crystal & symmetry & system & method & surface formation energy [J/m²] \\
\hline
InGaAsPO₈ & No. 81 & (201) face & ML-r²SCAN & 0.79 \\